Estimated by a model fitted to DFT

crystal, theory, remark, ideal work of separation [J/m^2]
HgF2(111) [Fm-3m] grown on K2PdCl4(100) [P4/mmm], ML-r2SCAN+rVV10, -, 0.3
Na(110) [Im-3m] grown on ZrGe(010) [Pnma], ML-r2SCAN+rVV10, -, 0.9
CoGa3(100) [P4_2/mnm] grown on Ba3P4(100) [Fdd2], ML-r2SCAN+rVV10, this method failed a lab check: work of separation, 1.7
LaPd3(111) [Pm-3m] grown on TaO2(110) [P4_2/mnm], ML-r2SCAN+rVV10, -, 1.8
WSi2(001) [I4/mmm] grown on AlInN2(010) [Pmc2_1] [wurtzite (10-10)], ML-r2SCAN+rVV10, this method failed a lab check: work of separation, 3
SnSb2Te4(0001) [R-3m] grown on RbPrSe2(0001) [R-3m], ML-r2SCAN+rVV10, -, 0.3
NbB2(10-11) [P6/mmm] grown on As2SO6(001) [P2_12_12], ML-r2SCAN+rVV10, this method failed a lab check: work of separation, 0.7
AuSn(0001) [P6_3/mmc] grown on AlP(110) [F-43m], ML-r2SCAN+rVV10, this method failed a lab check: work of separation, 1.3